Machine-learning estimates, not calculations

| Formula | System | Functional | Result |
|---|---|---|---|
| monoclinic HfO2 | interstitial Si atom in the -2 charge state | estimated HSE06 | migration barrier 1.94 eV |
| SnO | interstitial S carrying total charge 0, tetragonal | ML-predicted r2SCAN | activation energy for migration 0.71 eV |
| TiO2 | substitutional As on the Ti sublattice diffusing with a Ti vacancy in the -3 charge state, rutile | estimated r2SCAN | migration barrier 1.87 eV |